Machine-learning estimates, not calculations

estimated r2SCAN+rVV10 run on Ba(110) coating on V2C(111) (remark: this method has passed no lab check, and failed one on pairs that react) finished: work of separation = 1.8 J/m²
estimated r2SCAN+rVV10 run on film of hexagonal Nb3S4(11-20) on orthorhombic AlInN2(010) [wurtzite (10-10)] (remark: this method failed a lab check: work of separation) finished: work of separation = 1.3 J/m²
estimated r2SCAN+rVV10 run on film of monoclinic ZnV2O6(201) on tetragonal SrO2(001) finished: work of separation = 0.5 J/m²
estimated r2SCAN+rVV10 run on film of cubic MgAg(110) on cubic ThSe(100) finished: work of separation = 1.1 J/m²
estimated r2SCAN+rVV10 run on P4/mmm CoPt(101) on F-43m HfPdSn(100) (remark: this method failed a lab check: work of separation) finished: work of separation = 3.6 J/m²
estimated r2SCAN+rVV10 run on film of trigonal Ta2C(01-11) on tetragonal Zr3Te(101) finished: work of separation = 3.2 J/m²
estimated r2SCAN+rVV10 run on P6/mmm ThNi2(0001) on C2/m CoGe(110) finished: work of separation = 3.9 J/m²
estimated r2SCAN+rVV10 run on Ca(001) coating on NiGe(111) (remark: this method has passed no lab check, and failed one on pairs that react) finished: work of separation = 2.2 J/m²
estimated r2SCAN+rVV10 run on film of tetragonal In(001) on orthorhombic CaTi2O4(001) finished: work of separation = 1.2 J/m²
estimated r2SCAN+rVV10 run on film of hexagonal NiSb(10-10) on hexagonal Ti3AlC2(0001) finished: work of separation = 3 J/m²
estimated r2SCAN+rVV10 run on I4/mcm Ir3Si(001) on I4/mmm Na2HgO2(001) (remark: this method failed a lab check: work of separation) finished: work of separation = 0.7 J/m²
estimated r2SCAN+rVV10 run on Pm-3m TmMg(100) on C2/m Ni3Sn4(20-1) finished: work of separation = 3.1 J/m²
estimated r2SCAN+rVV10 run on film of cubic ZrN(100) on tetragonal CuPN2(101) (remark: this method failed a lab check: work of separation) finished: work of separation = 2.7 J/m²
estimated r2SCAN+rVV10 run on P63mc MoN(10-10) on I4mm BaSrTi2O6(110) [perovskite (100)] (remark: this method failed a lab check: work of separation) finished: work of separation = 2.2 J/m²
estimated r2SCAN+rVV10 run on Fm-3m HfC(100) on P63/m PrBr3(11-20) (remark: this method failed a lab check: work of separation) finished: work of separation = 0.3 J/m²
estimated r2SCAN+rVV10 run on film of trigonal Ta2N(10-10) on tetragonal NbGa3(112) finished: work of separation = 3.6 J/m²
estimated r2SCAN+rVV10 run on Fm-3m YB12(110) on F-43m InAs(110) (remark: this method failed a lab check: work of separation) finished: work of separation = 1.7 J/m²
estimated r2SCAN+rVV10 run on film of cubic Al(100) on orthorhombic BiInO3(110) (remark: this method failed a lab check: work of separation) finished: work of separation = 1.1 J/m²
estimated r2SCAN+rVV10 run on film of orthorhombic Pt2Ge3(100) on hexagonal MnAs(10-10) finished: work of separation = 1.8 J/m²
estimated r2SCAN+rVV10 run on film of cubic NaCl(100) on rhombohedral Ba2NF(10-14) finished: work of separation = 0.6 J/m²
estimated r2SCAN+rVV10 run on film of orthorhombic YSi(010) on orthorhombic Sc2Te3(001) (remark: this method failed a lab check: work of separation) finished: work of separation = 1.1 J/m²
estimated r2SCAN+rVV10 run on film of cubic LaZn(100) on rhombohedral BaSnF6(10-10) (remark: this method failed a lab check: work of separation) finished: work of separation = 2.3 J/m²
estimated r2SCAN+rVV10 run on film of cubic TbHg(100) on orthorhombic SrRuO3(010) finished: work of separation = 5.1 J/m²
estimated r2SCAN+rVV10 run on film of orthorhombic SrNbO3(100) on hexagonal Zr5Si3(10-10) finished: work of separation = 2.4 J/m²